These calculated values have been blurred a little, so none is exact

Si2N2O (space group Cmc21), Ge interstitial in charge state 0, orthorhombic | approximate r2SCAN | hopping barrier for long-range diffusion (along [0 0 1]) 0.83 eV
ZrO2 (space group P21/c), S_O + V_O complex in charge state +2, monoclinic | approximate HSE06 | hopping barrier for long-range diffusion (within the (1 0 0) plane) 2.06 eV
LiTaO3, vacancy-assisted S on O sites (with V_O) [+2], rhombohedral | approximate r2SCAN (remark: The lowest form's or the saddle's largest moves, in the smaller cell and then in HSE06, add up to over 0.8 Å, so HSE06's value is less sure) | migration enthalpy (within the (0 0 1) plane) 1.99 eV
β-Ga2O3, Ag on interstitial sites in the +1 charge state | approximate HSE06 | hopping barrier for long-range diffusion (along [0 1 0]) 0.19 eV
Al2O3 (space group R-3c), mobile interstitial Ag, q = +2, corundum, unpaired electrons: 1 | approximate HSE06 | migration barrier (in all three dimensions) 2.51 eV
AlAs, interstitially diffusing Ar in the 0 charge state, zinc-blende | approximate HSE06 | long-range migration barrier (in all three dimensions) 1.12 eV
Mo, Cu_Mo with a neighbouring V_Mo, bcc | approximate r2SCAN | diffusion barrier (in all three dimensions) 1.24 eV
3C-SiC, P on the Si site paired with a Si vacancy with charge 0, unpaired electrons: 1 | approximate r2SCAN | kinetic barrier to long-range diffusion (in all three dimensions) 4.66 eV
BAs, Ge_B bound to a nearest-neighbour B vacancy with charge -2, zinc-blende | approximate r2SCAN | migration enthalpy (in all three dimensions) 4.04 eV
bulk 2H-MoS2, +1 state of Fe on interstitial sites, unpaired electrons: 3 | approximate r2SCAN | activation energy for migration (within the (0 0 1) plane) 0.08 eV
C (space group Fd-3m), vanadium migration by the interstitial mechanism, diamond-cubic, charge 0, unpaired electrons: 1 | approximate r2SCAN | migration barrier (in all three dimensions) 2.08 eV
Si (space group Fd-3m), Al on Si moving with a neighbouring V_Si, q = 0, diamond-cubic, unpaired electrons: 1 | approximate r2SCAN | diffusion barrier (in all three dimensions) 1.24 eV
orthorhombic YF3, Ga(i) [+3] | approximate r2SCAN | rate-limiting migration barrier (along [0 1 0]) 2.07 eV
ZnS, Ga_i with charge +1, zinc-blende | approximate r2SCAN | migration energy (in all three dimensions) 0.64 eV
TiO2 (space group I41/amd), In in interstitial configuration, q = +3, anatase | approximate HSE06 | migration barrier (in all three dimensions) 0.81 eV
HfO2, B interstitial, q = +3, monoclinic | approximate HSE06 | migration barrier (along [0 0 1]) 0.55 eV
GeO2, diffusing Br interstitials in charge state +1, rutile | approximate r2SCAN | migration energy (along [0 0 1]) 0.91 eV
Au, Nb_Au–V_Au complex, fcc | approximate r2SCAN | migration barrier (in all three dimensions) 1.72 eV
SnO2 (space group P42/mnm), Mo atom at an interstitial site, q = +3, rutile, unpaired electrons: 3 | approximate r2SCAN (remark: At the lowest form or the saddle a carrier is only weakly bound, and spreads over much of the supercell; If the spin changes on the way, to 1 unpaired electrons, the barrier in r2SCAN could be as low as 1.38 eV; If the spin changes on the way, to 1 unpaired electrons, the barrier in HSE06 could be as low as 1.51 eV) | migration enthalpy (along [1 0 0]) 1.83 eV
rhombohedral YOF, Mn interstitial [+2], unpaired electrons: 5 | approximate r2SCAN (remark: In r2SCAN the search met a form with two or more host atoms on other elements' sites, 2.6 eV under the path's top) | long-range migration barrier (within the (0 0 1) plane) 3.17 eV
HfZrO4, mobile interstitial Cu in charge state +1, ordered ferroelectric | approximate r2SCAN | migration barrier (along [1 0 0]) 0.54 eV
CdTe (space group F-43m), Si in interstitial configuration [0], zinc-blende | approximate HSE06 | migration barrier (in all three dimensions) 0.72 eV
MgO, La interstitial in the +3 charge state, rock-salt | approximate HSE06 (remark: In r2SCAN a form with the displaced host atom further from the guest, or the host further rearranged, lies up to 0.9 eV below the lowest compact form; The r2SCAN search in 128 sites also met a path whose top is at only about 2.7 eV) | energy barrier for diffusion (excluding formation) (in all three dimensions) 4.77 eV
TiSi2 (space group Fddd), Cr on Ti moving with a neighbouring V_Ti, C54 | approximate r2SCAN | activation energy for migration (along [0 1 1]) 3.97 eV